Q: What does ML-r2SCAN+rVV10 give for the Au (110)/single-layer BiOI junction?
A: The unrelaxed work of separation is 0.5 J/m².